Estimates from a network trained on simulations:

Q: What does ML-DFT (r2SCAN) give for ZrLaCuIn (space group F-43m)?
A: The elastic anisotropy index Aᵁ is 1.21.

Q: What does ML-r2SCAN+rVV10 give for C5H7AuNO4PZn (space group P2_1/c)?
A: The elastic anisotropy index Aᵁ is 2.86.

Task: estimate the ML-DFT (r2SCAN) result for Dy6CoTe2 (space group P-62m).
Answer: elastic anisotropy index Aᵁ 0.275

Task: estimate the ML-DFT (r2SCAN) result for SrTi4N5 (space group R-3m).
Answer: elastic anisotropy index Aᵁ 0.061